Output of a DFT surrogate for real and hypothetical materials (not first-principles results)

Crystal  Space group  System  Functional  Formation energy of a close antisite pair [eV]
Sr2HfS4  Pbca  Sr and Hf on each other's sites, charge: 0  ML-r2SCAN meta-GGA  2.38
Zr3TlN  Cmcm  paired Tl-on-Zr and Zr-on-Tl antisites, charge: 0  ML-r2SCAN meta-GGA  3.44
ScPdP  Pnma  paired Pd-on-Sc and Sc-on-Pd antisites, charge: 0  ML-r2SCAN meta-GGA  3.14
NbTe2  P-3m1  Te and Nb on each other's sites, charge: 0  ML-r2SCAN meta-GGA  4.45
WGe3S8  P-6m2  paired Ge-on-W and W-on-Ge antisites, charge: 0  ML-r2SCAN+rVV10  1.50
Fe3Al2Ge  P63/mmc  paired Al-on-Fe and Fe-on-Al antisites, charge: 0  ML-r2SCAN meta-GGA  1.01
RePt9Sn2  P4/mmm  paired Sn-on-Re and Re-on-Sn antisites, charge: 0  ML-r2SCAN meta-GGA  0.00
AlZr3C2  P63/mmc  Al and Zr on each other's sites, charge: 0  ML-r2SCAN meta-GGA  3.23
ScNi9Ge2  P4/mmm  paired Ge-on-Sc and Sc-on-Ge antisites, charge: 0  ML-r2SCAN meta-GGA  0.32
Bi2K2O2SeS  P4mm  paired Bi-on-K and K-on-Bi antisites, charge: 0  ML-r2SCAN meta-GGA  0.90
Ta4Th3N  Pm-3m  paired Th-on-N and N-on-Th antisites, charge: 0  ML-r2SCAN meta-GGA  4.82
AuPbTe  P213  paired Pb-on-Te and Te-on-Pb antisites, charge: 0  ML-r2SCAN+rVV10  0.69
Ba2ZrSnO6  Fm-3m  paired Sn-on-Zr and Zr-on-Sn antisites, charge: 0  ML-r2SCAN meta-GGA  0.31
Ba4IrO6  R-3c  paired Ba-on-Ir and Ir-on-Ba antisites, charge: 0  ML-r2SCAN meta-GGA  3.68
La4NSeS2  P2/m  paired La-on-Se and Se-on-La antisites, charge: 0  ML-r2SCAN meta-GGA  6.70
WNi3Cu2  Pmmn  paired Ni-on-Cu and Cu-on-Ni antisites, charge: 0  ML-r2SCAN meta-GGA  0.16